Machine-learning estimates, not calculations

| compound | method | remark | W_sep [J m⁻²] |
|---|---|---|---|
| Rb2TeCl6(111) deposited on SnSb2Te4(0001) | surrogate r2SCAN+rVV10 | - | 0.21 |
| CoAl(110) bonded to MoN(10−10) (δ-MoN structure) | surrogate r2SCAN+rVV10 | this method has passed no lab check, and failed one on pairs that react | 3.01 |
| CuAu(101) bonded to CaF2(110) (fluorite structure) | surrogate r2SCAN+rVV10 | this method failed a lab check: a work of adhesion's change between two substrates | 0.52 |
| NbB(010) deposited on ZnF2(110) | surrogate r2SCAN+rVV10 | this method failed a lab check: work of separation | 2.04 |
| Mo(110) bonded to GaN(10−10) (wurtzite structure) | surrogate r2SCAN+rVV10 | this method failed its lab check | 3.06 |
| Pm-3n Mo3Si(110) on R-3m PdCoO2(0001) | surrogate r2SCAN+rVV10 | - | 5.27 |
| Mo(110) deposited on cubic ZrO2(110) | surrogate r2SCAN+rVV10 | this method failed a lab check: work of separation | 2 |
| CuS(0001) deposited on HfH2(112) | surrogate r2SCAN+rVV10 | - | 2.6 |
| Mg(10-10) deposited on W2B(211) | surrogate r2SCAN+rVV10 | - | 2.93 |
| TiTe2(0001) deposited on Ta(110) | surrogate r2SCAN+rVV10 | - | 1.96 |
| BaAg5(10-10) deposited on Ti3Al(10-10) | surrogate r2SCAN+rVV10 | - | 2.84 |
| Sc5Ge3(10-10) deposited on CaI2(0001) | surrogate r2SCAN+rVV10 | this method failed a lab check: work of separation | 0.34 |